Estimated by a model fitted to DFT

quartz-type GeO2, Fe on Ge's site next to interstitial Cu
functional: ML-predicted HSE06
neutral complex dissociation energy: 3.42 eV